Neural-network predictions for materials that may not exist:

| formula | functional | remark | CBM of the second layer relative to the first layer [eV] |
|---|---|---|---|
| InxGa1−xAs (x = 0.625)/In0.5Ga0.5P0.625Sb0.375, (001) orientation, at the in-plane lattice constant of Zn0.625Cd0.375Se | ML-HSE06 + spin-orbit coupling | this method failed a lab check | 0.59 |
| Ge1−xSnx (x = 0.09375)/GaAs, (001) orientation, at the in-plane lattice constant of Si0.5Ge0.5 | ML-HSE06 + spin-orbit coupling | this method failed a lab check | 0.07 |
| ZnxCd1−xSe (x = 0.6875)/CdxMg1−xSe (x = 0.1875), (001) orientation, at the in-plane lattice constant of InP | ML-HSE06 + spin-orbit coupling | this method failed a lab check | 0.50 |
| InAs0.8125Sb0.1875/In0.0625Al0.9375As0.125Sb0.875 on ZnTe(001) | ML-HSE06 + spin-orbit coupling | this method failed a lab check | 1.33 |
| MgS1−xSex (x = 0.0625)/AlxGa1−xAs (x = 0.4375), (001) orientation, at the in-plane lattice constant of GaAs | ML-HSE06 + spin-orbit coupling | this method failed a lab check | -0.03 |
| AlxGa1−xAs (x = 0.375)/Al0.9375Ga0.0625As0.8125Sb0.1875, (001) orientation, at the in-plane lattice constant of GaAs | ML-HSE06 + spin-orbit coupling | this method failed a lab check | -0.25 |
| InxAl1−xAs (x = 0.6875)/AlSb, (001) orientation, at the in-plane lattice constant of In0.75Al0.25As | ML-HSE06 + spin-orbit coupling | this method failed a lab check | 0.81 |
| GaAs1−xPx (x = 0.0625)/Si0.1875Ge0.6875Sn0.125, (001) orientation, at the in-plane lattice constant of GaAs | ML-HSE06 + spin-orbit coupling | this method failed a lab check | -0.03 |
| InxGa1−xSb (x = 0.3125)/AlAs1−xSbx (x = 0.6875), (110) orientation, at the in-plane lattice constant of InAs0.75P0.25 | ML-HSE06 + spin-orbit coupling | this method failed a lab check | 0.33 |
| In0.5Al0.5As0.3125Sb0.6875/MgSe1−xTex (x = 0.75), (001) orientation, at the in-plane lattice constant of GaSb | ML-HSE06 + spin-orbit coupling | this method failed a lab check | 0.56 |
| InAs/In0.6875Al0.25Ga0.0625As0.5P0.5, (001) orientation, at the in-plane lattice constant of Zn0.25Cd0.75Se | ML-HSE06 + spin-orbit coupling | this method failed a lab check | 0.57 |
| AlAs1−xPx (x = 0.8125)/Al0.25Ga0.75As0.5Sb0.5, (001) orientation, at the in-plane lattice constant of In0.1875Al0.8125As | ML-HSE06 + spin-orbit coupling | this method failed a lab check | 0.61 |